1. Ga6Hg3Te13Pb in Cm: ML-r2SCAN+rVV10 cohesive energy with spin-orbit coupling 2.51 eV/atom